Estimates, from a fitted model

# ML-estimated work function [electron-volts]; ML-estimated thermal conductivity [W/(m K)]; ML-estimated enthalpy of formation from the elements [eV atom⁻¹]; ML-estimated atomic volume [Å³/atom]
CdPd6 (Pm-3m) = 5.02 56 -0.16 15.3
CrSe4As = 4.97 2.11 -0.34 23
Ba8Sr(GaN2)6 = 3.16 1.59 -0.78 18.2
NbAl2 = 4.41 25.7 -0.40 16.1
TlBi0.68Sb0.32Te2 = 4.75 0.79 -0.25 33
Zn2PdO4 = 5.74 5.9 -1.25 11.0
CaO6 = 5.51 1.99 -0.84 14.1
SnH6CNF3 = 4.92 1.07 -0.97 10.1